Machine-learning estimates for real and hypothetical materials (not first-principles results).

- KReO3S (P21/c, No. 14): ML-DFT-HSE06 electronic permittivity 2.9
- CaOs2O6 (Pmc21): ML-DFT-HSE06 electronic permittivity 10